Estimates, from a fitted model

Columns: ML-estimated Debye temperature θ_D [K]; ML-estimated enthalpy of formation ΔH_f [eV/atom]; ML-estimated shear modulus [GPa]; ML-estimated bulk modulus B [gigapascals]
CaCrFeAs$_2$ (calcium chromium iron arsenide) = 265, -0.62, 33, 62
Ag$_3$CrSe$_6$ (silver chromium selenide) = 157, -0.24, 12, 32.0
Sb3S3O2 = 222, -0.73, 19, 27.7
Ba-In compound Ba$_{28}$In$_{11}$ = 126, -0.34, 8, 16.6
KCa$_3$Ru$_4$O$_{12}$ (potassium calcium ruthenium oxide) = 493, -1.9, 67, 171
Si$_{0.06}$Ge$_{0.94}$Ag$_4$O$_4$ = 176, -0.79, 12, 63
Be$_2$N (beryllium nitride) = 1256, -0.9, 160, 179
Er-Al-Co-Ni compound Er$_3$AlCo$_3$Ni$_6$ = 300, -0.42, 52, 138
SnTiF6 = 275, -3.1, 20, 35.3
Eu$_2$Te$_5$O$_{13}$ = 270, -1.8, 30, 56
Rb6Ti3O9 = 282, -2.7, 21, 47.4
B$_{0.1}$Ti$_{0.9}$Se$_2$ = 223, -1.1, 21, 37.3
Pt-W-Ga compound PtWGa = 301, -0.29, 90, 238
Gd-Ni-Ir compound GdNi$_4$Ir = 340, -0.35, 78, 170
Ca$_3$Si$_6$Ru$_8$ = 391, -0.58, 79, 158
CeSi$_{12}$Pt$_4$ (#204) = 323, -0.52, 45, 147
LuLaV$_2$O$_8$ (lutetium lanthanum vanadium oxide) = 380, -3.1, 45, 118
Al-Cd-La-Zn compound Al$_2$CdLaZn = 326, -0.42, 43, 67
Tb2.3Ce0.7Ni2B2Se2.9 = 285, -1.2, 47, 102
Rb-Co compound Rb$_3$Co$_7$ = 177, 0.22, 13, 37.4
Si$_2$DyW$_2$C = 363, -0.45, 100, 192
GeIrRh2 = 290, -0.35, 80, 259
I4/mmm BaSi3 = 345, -0.34, 31, 45.9
Nb$_{0.8}$Co$_{0.9}$Ir$_{0.1}$As (niobium cobalt iridium arsenide) = 373, -0.54, 80, 182
La-Pd-Ho compound LaPdHo = 159, -0.65, 16, 59
TcSnNi2 = 267, -0.15, 54, 184
SnNi$_2$Te$_2$ (tin nickel telluride) = 203, -0.28, 24, 54
Mo0.24Re0.76 = 346, 0.03, 140, 331
Dy-Co-Ni compound DyCoNi = 250, -0.32, 40, 110
Ba$_2$Cr$_3$(BiO)$_2$ = 217, -1.3, 33, 57
Ho$_5$Cu$_2$Si$_4$ (holmium copper silicide) = 350, -0.78, 61, 91
As$_{12}$LuRu$_4$ = 352, -0.46, 72, 138